Estimated by a model fitted to DFT

We ran surrogate r2SCAN+rVV10 on tetragonal CaMoO₄(001) with an orthorhombic La₃TaO₇(100) overlayer and found that its work of interfacial separation is 0.68 J m-2. We ran surrogate r2SCAN+rVV10 on P-6m2 WC(10-10) on Fm-3m Mg2Ge(110) (remark: this method failed a lab check: work of separation) and found that its work of interfacial separation is 2.2 J m-2. When R-3c Zr3O(10-11) on Fm-3m La(100) is calculated with surrogate r2SCAN+rVV10, the work of interfacial separation is 2.31 J m-2. We ran surrogate r2SCAN+rVV10 on tetragonal HfSiO₄(110) with a W(110) (Im3̄m) overlayer (remark: this method failed a lab check: work of separation) and found that its work of interfacial separation is 1.72 J m-2. When Pnma SrNbO3(100) on Pm-3m YPt3(100) is calculated with surrogate r2SCAN+rVV10, the work of interfacial separation is 3.35 J m-2. We ran surrogate r2SCAN+rVV10 on tetragonal Ga₂AsP(100) [zincblende (110)] with a cubic SrF₂(110) overlayer and found that its work of interfacial separation is 0.81 J m-2. We ran surrogate r2SCAN+rVV10 on cubic Li₂Te(110) with a cubic ScPt₃(110) overlayer (remark: this method failed a lab check: work of separation) and found that its work of interfacial separation is 1.76 J m-2. When P63/mmc Nb4AlC3(0001) on R-3m Ba3Nb2O8(0001) is calculated with surrogate r2SCAN+rVV10 (remark: this method failed a lab check: work of separation), the work of interfacial separation is 1.17 J m-2. We ran surrogate r2SCAN+rVV10 on orthorhombic Cu₂CdSiSe₄(110) with an orthorhombic Ag₃PSe₄(110) overlayer and found that its work of interfacial separation is 0.51 J m-2. When P4/mmm MnIr(112) on I41/amd Mo2N(100) is calculated with surrogate r2SCAN+rVV10, the work of interfacial separation is 3.61 J m-2. We ran surrogate r2SCAN+rVV10 on orthorhombic Pd₇Se₄(010) with a cubic Pb(100) overlayer and found that its work of interfacial separation is 1.82 J m-2. When tetragonal CdSnP₂(110) with a monoclinic As₂Se₃(010) overlayer is calculated with surrogate r2SCAN+rVV10, the work of interfacial separation is 0.39 J m-2.